interface between TiNi2Ga and Ga2AsSb (110) by ML-r2SCAN with HSE06 band edges (remark: this method failed a lab check) => n-SBH -0.05 eV
Zr3In on O-terminated diamond(001) by ML-r2SCAN with HSE06 band edges (remark: this method failed a lab check) => n-SBH 3.20 eV
interface between Pt3Ga and InAlAs2 (001) by ML-r2SCAN with HSE06 band edges (remark: this method failed a lab check) => n-SBH 0.67 eV
Nb6C5 on AlGaSb2(001) by ML-r2SCAN with HSE06 band edges (remark: this method failed a lab check) => n-SBH 0.44 eV
Sc2Pt on α-Ga2O3(0001) by ML-r2SCAN with HSE06 band edges (remark: this method failed a lab check) => n-SBH -0.06 eV
interface between ZrCr2 and In2AsP (001) by ML-r2SCAN with HSE06 band edges (remark: this method failed a lab check) => n-SBH -0.05 eV
interface between YRh5 and ZnSe (001) by ML-r2SCAN with HSE06 band edges (remark: this method failed a lab check) => n-SBH 0.93 eV
interface between NbCrN and InGaP2 (001) by ML-r2SCAN with HSE06 band edges (remark: this method failed a lab check) => n-SBH 0.71 eV
interface between Ag3Sb and GaAs (110) by ML-r2SCAN with HSE06 band edges (remark: this method failed a lab check) => n-SBH 0.84 eV
LaIr5 on ZnTe(110) by ML-r2SCAN with HSE06 band edges (remark: this method failed a lab check) => n-SBH 0.88 eV
YPt2 on c-BN(001) by ML-r2SCAN with HSE06 band edges (remark: this method failed a lab check) => n-SBH 3.89 eV
PtGe2 on diamond(111) by ML-r2SCAN with HSE06 band edges (remark: this method failed a lab check) => n-SBH 4.30 eV
interface between ScGe and Si (001), with Cl segregation by ML-r2SCAN with HSE06 band edges (remark: this method failed a lab check) => n-SBH 0.25 eV
interface between ScNi and O-terminated diamond (110) by ML-r2SCAN with HSE06 band edges (remark: this method failed a lab check) => n-SBH 3.58 eV
Au2Ga on Si(111), with segregated Mo by ML-r2SCAN with HSE06 band edges (remark: this method failed a lab check) => n-SBH 0.68 eV
VRh3 on diamond(001) by ML-r2SCAN with HSE06 band edges (remark: this method failed a lab check) => n-SBH 4.26 eV